Surrogate-model predictions for real and hypothetical materials (not simulated directly):

Compound, Functional, ΦBn [eV]
matlockite-type lanthanum oxybromide (001) covered by lanthanum (001), ML-r2SCAN+rVV10 with HSE06 band edges, 0.6
olivine-type beryllium aluminate (100) covered by iron (110), ML-r2SCAN+rVV10 with HSE06 band edges, 4.7
orthorhombic perovskite-type yttrium orthoaluminate (100) covered by cadmium (0001), ML-r2SCAN+rVV10 with HSE06 band edges, 3.0
rutile-type tin dioxide (101) covered by tantalum (110), ML-r2SCAN+rVV10 with HSE06 band edges, -0.3
olivine-type beryllium aluminate (100) covered by Pt3Sn (111), ML-r2SCAN+rVV10 with HSE06 band edges, 5.6
zircon-type yttrium phosphate (100) covered by sodium (110), ML-r2SCAN+rVV10 with HSE06 band edges, 2.2
orthorhombic perovskite-type calcium zirconate (001) covered by nickel (001), ML-r2SCAN+rVV10 with HSE06 band edges, 1.9
Ca-ended orthorhombic perovskite-type calcium zirconate (010) covered by beryllium (0001), ML-r2SCAN+rVV10 with HSE06 band edges, 1.8
indium oxide (11−20) (corundum type) covered by magnesium (0001), ML-r2SCAN+rVV10 with HSE06 band edges, -0.7
Ni(111) on MgTiO3(0001) (ilmenite structure), ML-r2SCAN+rVV10 with HSE06 band edges, 2.1
bixbyite-type yttrium oxide (110) covered by iridium (111), ML-r2SCAN+rVV10 with HSE06 band edges, 2.9
rock salt-type lithium chloride (001) covered by copper (111), ML-r2SCAN+rVV10 with HSE06 band edges, 4.1
Co(0001) on Ca-ended CaSnO3(010) (orthorhombic perovskite structure), ML-r2SCAN+rVV10 with HSE06 band edges, 0.5
titanium dioxide (101) (rutile type) covered by CuZn (110), ML-r2SCAN+rVV10 with HSE06 band edges, 0.4
alumina (0001) (corundum type) covered by titanium nitride (001), ML-r2SCAN+rVV10 with HSE06 band edges, 3.7
spinel-type magnesium gallate (001) covered by cobalt aluminide (110), ML-r2SCAN+rVV10 with HSE06 band edges, 1.4